Machine-learning estimates, not calculations

[ML-HSE06] 2H-molybdenum(IV) sulfide (P6₃/mmc, #194), manganese interstitial defect next to a carbon-on-molybdenum substitution: complex binding energy (positive means attraction) for E_F at the CBM = 2.07 eV
[surrogate HSE06] α-quartz GeO2 (P3121), vacancy of O next to interstitial vanadium (V, which isn't a vacancy) (remark: shallow levels aren't counted): transition level ε(+1/0) measured from the VBM = 4.45 eV